Task: estimate the ML-r²SCAN result for AgSnAs3Pd2Ru3 (Amm2, No. 38).
Answer: predicted energy gap 0.0 eV